## melt-quenched amorphous B0.43Si0.32Zr0.25Ox
ML-r²SCAN+rVV10 results
remark: a learned potential made the glass
Young's modulus: 58 GPa

## melt-quenched amorphous aluminum-nitrogen (90 at.% Al and 10 at.% N, density 2.280 g/cm³)
ML-r²SCAN+rVV10 results
remark: a learned potential made the glass
Young's modulus: 106 GPa

## a-Ti–Ta–Ni (66 at.% Ti, 25 at.% Ta and 9 at.% Ni)
ML-DFT-r2SCAN results
remark: a learned potential made the glass; the modulus is about 15% above a fully relaxed glass's
Young's modulus: 97 GPa

## amorphous La93Al7 oxide
ML-r²SCAN+rVV10 results
remark: a learned potential made the glass
Young's modulus: 78 GPa

## melt-quenched amorphous Ti0.49Ta0.34Zr0.17Ox
ML-r²SCAN+rVV10 results
remark: a learned potential made the glass
Young's modulus: 111 GPa

## melt-quenched amorphous Y0.54Si0.33Al0.13Ox
ML-r²SCAN+rVV10 results
remark: a learned potential made the glass
Young's modulus: 103 GPa

## melt-quenched amorphous TeBOx (Te:B = 77:23)
ML-r²SCAN+rVV10 results
remark: a learned potential made the glass
Young's modulus: 46.2 GPa

## amorphous Ge30Ga7Te44Se19
ML-r²SCAN+rVV10 results
remark: a learned potential made the glass
Young's modulus: 23.4 GPa

## amorphous Hf66Pd20Si14 oxide
ML-r²SCAN+rVV10 results
remark: a learned potential made the glass
Young's modulus: 119 GPa

## amorphous Ge54As21Te25
ML-r²SCAN+rVV10 results
remark: a learned potential made the glass
Young's modulus: 42.3 GPa

## amorphous In61Hf31Si8 oxide
ML-r²SCAN+rVV10 results
remark: a learned potential made the glass
Young's modulus: 113 GPa

## amorphous Ti61Ta21Al18 oxide
ML-r²SCAN+rVV10 results
remark: a learned potential made the glass
Young's modulus: 118 GPa

## melt-quenched amorphous AlZrHfOx (Al:Zr:Hf = 76:15:9)
ML-r²SCAN+rVV10 results
remark: a learned potential made the glass
Young's modulus: 155 GPa

## a-Zr–Co–Ti–Cu (44 at.% Zr, 30 at.% Co, 14 at.% Ti and 12 at.% Cu)
ML-DFT-r2SCAN results
remark: a learned potential made the glass; the modulus is about 15% above a fully relaxed glass's
Young's modulus: 83 GPa

## amorphous As87K13 oxide
ML-r²SCAN+rVV10 results
remark: a learned potential made the glass
Young's modulus: 36.7 GPa

## melt-quenched amorphous Ti–C–N (36 at.% Ti, 18 at.% C and 46 at.% N, density 2.568 g/cm³)
ML-r²SCAN+rVV10 results
remark: a learned potential made the glass
Young's modulus: 214 GPa

## melt-quenched amorphous Sr–Se–S (18 at.% Sr, 7 at.% Se and 75 at.% S)
ML-r²SCAN+rVV10 results
remark: a learned potential made the glass
Young's modulus: 17.8 GPa

## melt-quenched amorphous Si-P-O-N (cation ratio Si:P = 66:34, N/(N+O) = 0.7)
ML-r²SCAN+rVV10 results
remark: a learned potential made the glass
Young's modulus: 187 GPa

## melt-quenched amorphous Ta0.47Si0.37Zr0.16Ox
ML-r²SCAN+rVV10 results
remark: a learned potential made the glass
Young's modulus: 80 GPa

## a-Fe–Si–B (68 at.% Fe, 14 at.% Si and 18 at.% B)
ML-DFT-r2SCAN results
remark: a learned potential made the glass; the modulus is about 15% above a fully relaxed glass's
Young's modulus: 179 GPa

## melt-quenched amorphous Si3B (density 2.505 g/cm³)
ML-r²SCAN+rVV10 results
remark: a learned potential made the glass
Young's modulus: 141 GPa

## melt-quenched amorphous As–Se–S (4 at.% As, 86 at.% Se and 10 at.% S)
ML-r²SCAN+rVV10 results
remark: a learned potential made the glass
Young's modulus: 11.4 GPa

## melt-quenched amorphous Ge–Si–P (29 at.% Ge, 55 at.% Si and 16 at.% P)
ML-r²SCAN+rVV10 results
remark: a learned potential made the glass
Young's modulus: 90 GPa

## melt-quenched amorphous Ta0.56Ti0.3Te0.14Ox
ML-r²SCAN+rVV10 results
remark: a learned potential made the glass
Young's modulus: 89 GPa

## amorphous Nb24H22N47B7 at 2.725 g/cm³
ML-r²SCAN+rVV10 results
remark: a learned potential made the glass
Young's modulus: 248 GPa

## a-Fe–Hf–Si (76 at.% Fe, 16 at.% Hf and 8 at.% Si)
ML-DFT-r2SCAN results
remark: a learned potential made the glass; the modulus is about 15% above a fully relaxed glass's
Young's modulus: 137 GPa

## melt-quenched amorphous Ca-Si-O-N (cation ratio Ca:Si = 50:50, N/(N+O) = 0.14)
ML-r²SCAN+rVV10 results
remark: a learned potential made the glass
Young's modulus: 83 GPa

## amorphous Zr31Ir21Cu22Ta26
ML-DFT-r2SCAN results
remark: a learned potential made the glass; the modulus is about 15% above a fully relaxed glass's
Young's modulus: 110 GPa

## melt-quenched amorphous Te0.49Ge0.22Ti0.22Al0.07Ox
ML-r²SCAN+rVV10 results
remark: a learned potential made the glass
Young's modulus: 59 GPa

## melt-quenched amorphous Zn0.67In0.16Ti0.13Sn0.04Ox
ML-r²SCAN+rVV10 results
remark: a learned potential made the glass
Young's modulus: 101 GPa

## melt-quenched amorphous Sn–In–Sb–Te (38 at.% Sn, 12 at.% In, 16 at.% Sb and 34 at.% Te)
ML-r²SCAN+rVV10 results
remark: a learned potential made the glass
Young's modulus: 31.5 GPa

## amorphous Si74La14Mo6Ti6 oxide
ML-r²SCAN+rVV10 results
remark: a learned potential made the glass
Young's modulus: 63 GPa